amorphous Hf81Y12Al7 oxide | ML-r2SCAN (remark: a learned potential made the glass) | static dielectric constant 18.6
Lu3Si5 on AlN(000-1) | ML-r2SCAN | interface energy 1.29 J/m²
Sb(0001) on TaC(001) (rock salt structure) | ML-r2SCAN+rVV10 (remark: this method failed a lab check) | work of separation 0.72 J/m²
rhombohedral Ta₉MnV₁₂Ga₈Fe₁₇Mo₁₅ (R3̄m) | ML-r2SCAN | estimated band gap 0.00 eV
Fe (111)/SrIn₂O₄ (100) interface, lattice match 2 | ML-r2SCAN+rVV10 (remark: this method failed a lab check) | work of separation 2.67 J/m²
Al27P26N (F-43m) | ML-r2SCAN | electronic permittivity by r2SCAN 7.26
Br in Cu at 650 K | ML-r2SCAN | free energy of segregation to grain boundaries -1.13 eV
P63/mmc MnTe(0001) on R-3m Ba3V2O8(0001) | ML-r2SCAN+rVV10 with HSE06 band edges | valence offset (film less substrate) 0.05 eV
rhombohedral YCuMgO₃ (R3m) | ML-HSE06 | electronic permittivity 3.85
cubic Tl₄Cu₃CdF₁₂ (Im3̄) | ML-r2SCAN | static dielectric constant 22.3
tetragonal C₁₆H₁₃NO₆W (I4/mmm) | ML-r2SCAN | electron effective mass 5.1 electron masses
AlSe (P63/mmc), interstitial Li | an ML model of the study of a defect (r2SCAN+rVV10, against HSE06's band edges) (remark: further charges may be stable) | defect's formation energy in mid-gap, under the growth that favours it 0.23 eV
Ta₀.₈Si₀.₂OxNy glass (N/(N+O) = 0.16) | ML-r2SCAN (remark: a learned potential made the glass) | static dielectric constant 16.3
monoclinic ordered AgSn₀.₅Si₀.₅Te₀.₅S₁.₅ (Cm) | ML-r2SCAN | electron effective mass 0.40 electron masses
Fm-3m PtSn2(110) on Pna21 CdP2(100) | ML-r2SCAN+rVV10 with HSE06 band edges (remark: this method failed a lab check) | electron barrier 1.21 eV
BeTe (001) covered by Nb₃Pt | ML-r2SCAN with HSE06 band edges (remark: this method failed a lab check) | electron barrier 2.02 eV